Surrogate-model predictions

Within estimated HSE, the P_{Zr}-Cuᵢ complex in m-ZrO₂ (remark: shallow levels aren't counted) is found to have a (2+/0) defect level above the top of the valence band of 3.72 eV.
P on Si's site next to interstitial Ni in 3C-SiC in F-43m was studied in ML-predicted HSE (remark: shallow levels aren't counted), where its (2+/+) defect level above the top of the valence band equals 0.34 eV.
The Be_{Ga}-Clᵢ complex in wurtzite GaN was studied in estimated HSE (remark: shallow levels aren't counted), where its (0/−) defect level above the top of the valence band equals 3.03 eV.
Within surrogate HSE, the S_{Si}-Sb_{Si} complex in zinc-blende Si₀.₅Ge₀.₅ (compositionally ordered alloy) (remark: shallow levels aren't counted) is found to have a (+/0) defect level above the top of the valence band of 1.05 eV.
Within estimated HSE, the Li_{Ga}-Mg_{Ga} complex in cubic GaAs (remark: shallow levels aren't counted) is found to have a (2−/3−) defect level above the top of the valence band of 0.75 eV.
Y on Si's site next to interstitial F in alpha-quartz SiO2 in P3221 was studied in surrogate HSE (remark: shallow levels aren't counted), where its (0/−) defect level above the top of the valence band equals 2.38 eV.
Within estimated HSE, the C_{Hf}-Si_{Zr} complex in ordered Hf₀.₅Zr₀.₅O₂ in Pc (compositionally ordered alloy) (remark: shallow levels aren't counted) is found to have a (4−/5−) defect level above the top of the valence band of 5.32 eV.
Within ML-HSE, the P_{O}-Si_{In} complex in bixbyite In₂O₃ in Ia3̄ (remark: shallow levels aren't counted) is found to have a (4+/2+) defect level above the top of the valence band of 1.61 eV.
Within surrogate HSE, the Ga_{Al}-Mnᵢ complex in α-Al₂O₃ in R3̄c (remark: shallow levels aren't counted) is found to have a (2+/+) defect level above the top of the valence band of 3.43 eV.
Within ML-predicted HSE, the Feᵢ-Nᵢ complex in Cu₂O in Pn3̄m (remark: shallow levels aren't counted) is found to have a (+/0) defect level above the top of the valence band of 1.27 eV.
Within ML-predicted HSE, the Zr_{Hf}-Mnᵢ complex in monoclinic HfO₂ in P2₁/c (remark: shallow levels aren't counted) is found to have a (4+/3+) defect level above the top of the valence band of 1.45 eV.
The Pd_{Si}-Zn_{Si} complex in diamond cubic Si in Fd3̄m was studied in ML-predicted HSE (remark: shallow levels aren't counted), where its (0/−) defect level above the top of the valence band equals 0.93 eV.
A pair made of phosphorus substituting for aluminum and bromine substituting for arsenic in cubic AlAs was studied in surrogate HSE (remark: shallow levels aren't counted), where its (+/0) defect level above the top of the valence band equals 1.49 eV.
Within surrogate HSE, the In_{Si}-v_{Si} complex in beta-Si₃N₄ (remark: shallow levels aren't counted) is found to have a (0/−) defect level above the top of the valence band of 1.2 eV.
Ca on Be's site next to interstitial Fe in wurtzite BeO in P63mc was studied in ML-predicted HSE (remark: shallow levels aren't counted), where its (3+/2+) defect level above the top of the valence band equals 1.52 eV.